ML-r2SCAN predicts that Zn₃Pd₂Rh₄Au₂₄ (C2/m) has a plasma frequency ωp of 4.42 eV.
ML-r2SCAN gives TbRh₂Si₂ (I4/mmm) a plasma frequency ωp of 4.30 eV.
ML-r2SCAN gives Ca₃As₂P₂Pd₄Pt (R3) a plasma frequency ωp of 2.93 eV.
ML-r2SCAN predicts that CaRu₂Si₂ (Fddd) has a plasma frequency ωp of 1.64 eV.
ML-r2SCAN gives Li₂TaAl (F-43m) a plasma frequency ωp of 3.32 eV.
ML-r2SCAN gives Y3As3Ge2 (Cmcm) a plasma frequency ωp of 2.96 eV.
ML-r2SCAN predicts that RhCrAl₂ (P4/mmm) has a plasma frequency ωp of 3.47 eV.
ML-r2SCAN gives La₄YIn (P2₁/m) a plasma frequency ωp of 2.21 eV.